ML-r²SCAN with HSE06 band edges gives As on Cr's site in NaCr2O5(AsO4) (P212121) (in the growth that favours it most) (remark: further charges may be stable) a defect formation energy with EF halfway between the VBM and CBM of 1.46 eV. ML-r²SCAN+rVV10 with HSE06 band edges predicts that Ho on Te's site in GeSi2Te3 (C2/m) (in the growth that favours it most) (remark: further charges may be stable) has a defect formation energy with EF halfway between the VBM and CBM of 2.70 eV. ML-r²SCAN+rVV10 with HSE06 band edges predicts that Sc vacancy in Sc2CrBi2Te3Se6 (P21/m) (in the growth that favours it most) (remark: further charges may be stable) has a defect formation energy with EF halfway between the VBM and CBM of 0.99 eV. ML-r²SCAN+rVV10 with HSE06 band edges gives Te_{i} in tetragonal AlKTe2 (I-42d) (Δμ at the growth limit of lowest defect ΔHf) (remark: further charges may be stable) a defect formation energy with EF halfway between the VBM and CBM of 0.94 eV. ML-r²SCAN+rVV10 with HSE06 band edges gives Nb_{Mo} in hexagonal molybdenum sulfoselenide (MoSeS) (P6_3mc) (Δμ at the growth limit of lowest defect ΔHf) (remark: further charges may be stable) a defect formation energy with EF halfway between the VBM and CBM of -0.35 eV. ML-r²SCAN+rVV10 with HSE06 band edges gives Mg on Ca's site in CaO (C2) (in the growth that favours it most) (remark: further charges may be stable) a defect formation energy with EF halfway between the VBM and CBM of 0.60 eV. an ML model of the study of a defect (r²SCAN, against HSE06's band edges, with one trapped carrier's self-interaction removed) predicts that Cl on O's site in As2O5 (P212121) (remark: further charges may be stable) has a formation energy of the defect with the Fermi level at mid-gap, under growth conditions that favour it of 1.18 eV. ML-r²SCAN with HSE06 band edges gives V on Ba's site in BaV2O6 (C2/m) (in the growth that favours it most) (remark: further charges may be stable) a defect formation energy with EF halfway between the VBM and CBM of 1.02 eV. ML-r²SCAN with HSE06 band edges gives Vac_{Pt} in orthorhombic K2O3Pt (Pnnm) (Δμ at the growth limit of lowest defect ΔHf) (remark: further charges may be stable) a defect formation energy with EF halfway between the VBM and CBM of 2.33 eV. ML-r²SCAN with HSE06 band edges predicts that Pt_{Mg} in orthorhombic MgO3Zn2 (Imm2) (Δμ at the growth limit of lowest defect ΔHf) (remark: further charges may be stable) has a defect formation energy with EF halfway between the VBM and CBM of 2.57 eV. an ML model of the study of a defect (r²SCAN+rVV10, against HSE06's band edges) gives Be_{i} in monoclinic BiInTe3 (P2_1/m) (remark: further charges may be stable) a formation energy of the defect with the Fermi level at mid-gap, under growth conditions that favour it of 0.80 eV. ML-r²SCAN+rVV10 with HSE06 band edges gives Ag_{In} in rhombohedral GeIn2Se2 (R3m) (Δμ at the growth limit of lowest defect ΔHf) (remark: further charges may be stable) a defect formation energy with EF halfway between the VBM and CBM of 1.45 eV. ML-r²SCAN with HSE06 band edges gives Ag on Mg's site in Ag2MgSnS4 (I-42m) (in the growth that favours it most) (remark: further charges may be stable) a defect formation energy with EF halfway between the VBM and CBM of 0.24 eV. ML-r²SCAN with HSE06 band edges predicts that Nb_{Si} in trigonal O6SiTeZn (P312) (Δμ at the growth limit of lowest defect ΔHf) (remark: further charges may be stable) has a defect formation energy with EF halfway between the VBM and CBM of 1.16 eV. ML-r²SCAN with HSE06 band edges gives Vac_{O} in tetragonal BST 50/50 (BaSrTi2O6) (P4mm) (Δμ at the growth limit of lowest defect ΔHf) (remark: further charges may be stable) a defect formation energy with EF halfway between the VBM and CBM of -2.69 eV. ML-r²SCAN with HSE06 band edges predicts that N_{S} in monoclinic In2S8Zn5 (C2) (Δμ at the growth limit of lowest defect ΔHf) (remark: further charges may be stable) has a defect formation energy with EF halfway between the VBM and CBM of 2.47 eV.